| formula | space group | system | method | remark | result |
|---|---|---|---|---|---|
| film of Sr2ZnN2(001) on MoN(10-10) | - | - | ML-r2SCAN+rVV10 | this method failed a lab check | interfacial work of separation 1.85 J m-2 |
| a-Si0.82Mg0.18O1.047N0.516 | - | - | ML-DFT-HSE06 | a learned potential made the glass | estimated bandgap with tail states 4.49 eV |
| Li2Co2ZnAl2Si | P-4m2 | - | ML-DFT-r2SCAN | - | shear modulus G 77 GPa |
| Ra7BaPt2Te2 | P3m1 | (11-20) surface | ML-RPBE | - | H adsorption energy (RPBE) -0.42 eV |
| amorphous As13Ge20Se51S16 | - | - | an ML model of a learned potential | - | ρ_mass 3.69 g/cm^3 |
| a-Ga7As41Te6Se46 | - | - | ML-r2SCAN+D3 | a learned potential made the glass | formation energy per atom (ΔEf) -0.08 eV/atom |
| Ce2MgSi2 | P4/mbm | (221) surface | ML-DFT-r2SCAN | - | surface energy per unit area 1.21 J m-2 |
| KSnO(PO4) | Pna21 | - | ML-DFT-r2SCAN | - | conduction-band effective mass 0.49 m_e |
| KMn3O6 | Cmcm | - | ML-r2SCAN+U+rVV10 | - | shear modulus G 33.3 GPa |
| HgxCd1−xSe (x = 0.6875)/MgTe interface on MgSe0.1875Te0.8125(110) | - | - | ML-HSE06 + spin-orbit coupling | this method failed a lab check | electron barrier from the first layer into the second layer 1.72 eV |
| Na2WO4 | Pnma | (101) surface | ML-DFT-r2SCAN | - | surface energy per unit area 0.40 J m-2 |
| Pnma NdScO3(001) on Fm-3m Mg2Sn(111) | - | - | ML-r2SCAN+rVV10 with HSE06 band edges | 4f levels left out | hole barrier from the film into the substrate -4.18 eV |